# Learned estimates of DFT results (not simulated directly)

Q: What does an ML model of the study of adsorption in HSE06+D4 (starting from r²SCAN's structures) give for a (111)-oriented tetragonal VHgTe surface (P4/nmm)?
A: The adsorption energy of OH by HSE06+D4 is -0.93 eV.